Neural-network predictions for materials that may not exist (not first-principles results):

Compound; Symmetry; Case; Method; Remark; Transition level ε(1+/0) measured from the VBM [eV]
TiSn2O4; P42/mbc; V on Ti's site; ML-DD-RSH-CAM; further charges may be stable; 0.10